Output of a DFT surrogate for possibly hypothetical materials (not calculations)

ML-r²SCAN with HSE06 band edges gives zinc telluride (001) with a ZrIr2 overlayer (remark: this method failed a lab check) an electron Schottky barrier of 1.23 eV.

ML-r²SCAN with HSE06 band edges predicts that silicon(111) with a ditungsten boride overlayer (remark: this method failed a lab check) has an electron Schottky barrier of 0.52 eV.

ML-r²SCAN with HSE06 band edges predicts that Ga2AsSb(110) with an Y2In overlayer (remark: this method failed a lab check) has an electron Schottky barrier of 0.02 eV.

ML-r²SCAN with HSE06 band edges predicts that silicon(111) with an Ag3In overlayer (remark: this method failed a lab check) has an electron Schottky barrier of 0.72 eV.

ML-r²SCAN with HSE06 band edges predicts that 3C-SiC(001) with an Ag3In overlayer (remark: this method failed a lab check) has an electron Schottky barrier of 0.50 eV.

ML-r²SCAN with HSE06 band edges predicts that aluminum nitride (000-1) with a TiPdGe overlayer (remark: this method failed a lab check) has an electron Schottky barrier of 1.68 eV.

ML-r²SCAN with HSE06 band edges gives H-terminated diamond(110) with a niobium-tin overlayer (remark: this method failed a lab check) an electron Schottky barrier of 4.91 eV.

ML-r²SCAN with HSE06 band edges gives H-terminated diamond(111) with a pentavanadium trisilicide overlayer (remark: this method failed a lab check) an electron Schottky barrier of 4.80 eV.

ML-r²SCAN with HSE06 band edges predicts that YH2 on 4H-SiC(000-1) (remark: this method failed a lab check) has an electron Schottky barrier of 2.28 eV.

ML-r²SCAN with HSE06 band edges gives α-Ga2O3(11-20) with a ScNiGa2 overlayer (remark: this method failed a lab check) an electron Schottky barrier of 0.37 eV.

ML-r²SCAN with HSE06 band edges predicts that germanium(110) with a rhodium germanide overlayer (remark: this method failed a lab check) has an electron Schottky barrier of 0.64 eV.

ML-r²SCAN with HSE06 band edges predicts that germanium(001) with an yttrium dicarbide overlayer (remark: this method failed a lab check) has an electron Schottky barrier of 0.39 eV.

ML-r²SCAN with HSE06 band edges predicts that zinc oxide (0001) with a cobalt monosilicide overlayer (remark: this method failed a lab check) has an electron Schottky barrier of -0.65 eV.

ML-r²SCAN with HSE06 band edges gives zinc oxide (0001) with a Mo3Ge overlayer (remark: this method failed a lab check) an electron Schottky barrier of -0.24 eV.

ML-r²SCAN with HSE06 band edges predicts that AlGaN2(0001) with a dihafnium silicide overlayer (remark: this method failed a lab check) has an electron Schottky barrier of 0.78 eV.

ML-r²SCAN with HSE06 band edges predicts that SiGe(110) with a Rh2Si overlayer (remark: this method failed a lab check) has an electron Schottky barrier of 0.72 eV.

ML-r²SCAN with HSE06 band edges gives gallium nitride (0001) with a CaBi2 overlayer (remark: this method failed a lab check) an electron Schottky barrier of 0.85 eV.

ML-r²SCAN with HSE06 band edges predicts that TiPdGe on AlN(0001) (remark: this method failed a lab check) has an electron Schottky barrier of 2.82 eV.

ML-r²SCAN with HSE06 band edges gives Ga2AsSb(001) with a scandium dodecaboride overlayer (remark: this method failed a lab check) an electron Schottky barrier of 0.03 eV.

ML-r²SCAN with HSE06 band edges gives O-terminated diamond(001) with a NbIr3 overlayer (remark: this method failed a lab check) an electron Schottky barrier of 3.48 eV.

ML-r²SCAN with HSE06 band edges gives c-BN(110) with a MgIr2 overlayer (remark: this method failed a lab check) an electron Schottky barrier of 2.54 eV.

ML-r²SCAN with HSE06 band edges gives silicon(110) with an Ag3Sb overlayer (remark: this method failed a lab check) an electron Schottky barrier of 0.67 eV.

ML-r²SCAN with HSE06 band edges gives O-terminated diamond(111) with a rhodium overlayer (remark: this method failed a lab check) an electron Schottky barrier of 3.70 eV.

ML-r²SCAN with HSE06 band edges predicts that 6H-SiC(0001) with a TaRu overlayer (remark: this method failed a lab check) has an electron Schottky barrier of 0.94 eV.

ML-r²SCAN with HSE06 band edges predicts that InAlAs2(110) with a VRh3 overlayer (remark: this method failed a lab check) has an electron Schottky barrier of 0.57 eV.

ML-r²SCAN with HSE06 band edges predicts that LaRh2 on AlN(0001) (remark: this method failed a lab check) has an electron Schottky barrier of 3.02 eV.

ML-r²SCAN with HSE06 band edges predicts that HfW2 on GaN(000-1) (remark: this method failed a lab check) has an electron Schottky barrier of 0.52 eV.

ML-r²SCAN with HSE06 band edges gives c-BN(110) with a RhSn2 overlayer (remark: this method failed a lab check) an electron Schottky barrier of 2.36 eV.

ML-r²SCAN with HSE06 band edges predicts that NiAs2 on GaAs(001) (remark: this method failed a lab check) has an electron Schottky barrier of 0.84 eV.

ML-r²SCAN with HSE06 band edges predicts that 4H-SiC(000-1) with a RhPb overlayer (remark: this method failed a lab check) has an electron Schottky barrier of 1.32 eV.

ML-r²SCAN with HSE06 band edges predicts that V3Pt on GaAs(110) (remark: this method failed a lab check) has an electron Schottky barrier of 0.57 eV.

ML-r²SCAN with HSE06 band edges predicts that BeCo on c-BN(001) (remark: this method failed a lab check) has an electron Schottky barrier of 3.26 eV.